Surrogate-model predictions

formula & symmetry & system & functional & result \\
\hline
SiO2 & P3221, No. 154 & migration of the Zr interstitial, α-quartz, 4+ charge state & ML-predicted DFT (r2SCAN) & migration barrier 1.01 eV \\
diamond-cubic Ge & Fd-3m & N on Ge's site next to Ti on Ge's site & estimated hybrid DFT (HSE06) & complex binding energy ((N(Ge)-Ti(Ge))^{•} formed from N(Ge)^{•} + Ti(Ge)^{×}, positive = bound) 0.77 eV \\
zinc-blende ZnSe & F-43m, No. 216 & Ca replacing Zn complexed with Li at an interstitial site & estimated hybrid DFT (HSE06) & complex binding energy (neutral pair from neutral constituents, positive = bound) 0.12 eV \\
SiC & F-43m, No. 216 & migration of the Sn interstitial, 3C, 1+ charge state & estimated DFT (r2SCAN) & migration barrier 3.27 eV \\